Learned estimates of DFT results for possibly hypothetical materials (not calculations).

Nd3Ho3BrClO8 (Fdd2) by ML-r2SCAN+rVV10 -> bulk modulus B0 85 GPa
MoZn6 (Fm-3m), neutral Zn vacancy, Zn-rich by ML-r2SCAN meta-GGA -> formation energy 1.58 eV
Sr3V4O12 (Im-3m), neutral vanadium monovacancy, V-rich regime by ML-r2SCAN meta-GGA -> formation energy 7.11 eV
Sc6Th2H15 (101) (Imm2) by ML-r2SCAN meta-GGA -> surface energy σ 1.08 J/m²
MnFeCoAl (P4mm) by ML-r2SCAN meta-GGA -> plasma energy ħω_p 3.14 eV
tantalum(110)/B-terminated hafnium diboride (0001) (aluminium diboride type) stack by ML-r2SCAN+rVV10 (remark: this method failed a lab check) -> interfacial work of separation 6.57 J/m²
luzonite-type InGa3As4, terbium substitutional on indium, Δμ at the growth limit of lowest defect ΔHf by ML-r2SCAN+rVV10 with HSE06 band edges (remark: further charges may be stable) -> defect formation enthalpy with the Fermi energy at midgap 2.27 eV
tetragonal cobalt distannide (101) deposited on spinel magnesium scandium sulfide (100), lattice match 2 by ML-r2SCAN+rVV10 with HSE06 band edges (remark: this method failed a lab check) -> Schottky barrier Φn 0.42 eV
Ba(AsF6)F (P-1), oxygen substitutional on fluorine by ML-r2SCAN with HSE06 band edges (remark: further charges may be stable) -> E(0/-1) - E_VBM 2.81 eV
Eu2GeS4 (P21/m) by ML-HSE06 hybrid DFT -> electronic contribution to the dielectric constant 5.21
CsK3Mg2Sn2 (Pm) by ML-HSE06 hybrid DFT -> estimated electronic band gap 0.39 eV
Hf3BeB5 (30-32) (P-62m) by ML-r2SCAN meta-GGA -> work function 3.98 eV
RhAs2 (P21/c), As_Rh–Rh_As double antisite, charge: 0 by ML-r2SCAN meta-GGA -> close anti-site pair energy 4.46 eV
MnIr2Te6 (C2/m) by ML-r2SCAN meta-GGA -> shear modulus 28.4 GPa
FrReH2Cl8 (P-1) by ML-r2SCAN+rVV10 -> hole effective mass 6.6 m0
AlBN2 (P2) by ML-HSE06 hybrid DFT -> estimated electronic band gap 3.80 eV